formula & method & unrelaxed work of separation [J/m²] \\
\hline
ML PdSe$_2$/Al (110) & ML-r2SCAN+rVV10 & 1.99 \\
ML Bi$_2$Te$_3$/TiSe$_2$ & ML-r2SCAN+rVV10 & 0.25 \\
monolayer WSi2N4 on NiTe2 & ML-r2SCAN+rVV10 & 0.28 \\
monolayer GeS on NiTe2 & ML-r2SCAN+rVV10 & 0.36 \\
ML PbI$_2$/Ta (111) & ML-r2SCAN+rVV10 & 1.05 \\
ML WSe$_2$/1T-TaSe$_2$ & ML-r2SCAN+rVV10 & 0.30 \\
ML antimonene/Nb$_2$CS$_2$ & ML-r2SCAN+rVV10 & 0.30 \\
ML ZrS$_3$/TiS$_2$ & ML-r2SCAN+rVV10 & 0.27 \\
monolayer BiOCl on Zn(0001) & ML-r2SCAN+rVV10 & 0.28 \\
ML WSSe (Se side down)/TiS$_2$ & ML-r2SCAN+rVV10 & 0.30 \\
ML ZrSe$_2$/VSe$_2$ & ML-r2SCAN+rVV10 & 0.27 \\
ML ZrS$_3$/CuZn (110) & ML-r2SCAN+rVV10 & 0.69 \\
ML Sb$_2$Te$_3$/Ti (0001) & ML-r2SCAN+rVV10 & 4.03 \\
monolayer GeSe on ZrSiS & ML-r2SCAN+rVV10 & 0.36 \\
ML ZrSe$_3$/Sb (01$\bar{1}$2) & ML-r2SCAN+rVV10 & 0.47 \\
ML ZrSe$_2$/Rh (111) & ML-r2SCAN+rVV10 & 1.57 \\
ML GaTe/As (0001) & ML-r2SCAN+rVV10 & 0.21 \\
ML PbI$_2$/Re (0001) & ML-r2SCAN+rVV10 & 0.68 \\
ML α-In$_2$Se$_3$ (octahedral In down)/As (01$\bar{1}$2) & ML-r2SCAN+rVV10 & 0.35 \\
ML PtTe$_2$/PtTe & ML-r2SCAN+rVV10 & 0.45 \\
monolayer MoS2 on ZrN(100) & ML-r2SCAN+rVV10 & 1.27 \\
ML HfSe$_2$/In (101) & ML-r2SCAN+rVV10 & 0.48 \\
ML phosphorene/Tl (0001) & ML-r2SCAN+rVV10 & 0.54 \\
ML antimonene/Mo (110) & ML-r2SCAN+rVV10 & 1.81 \\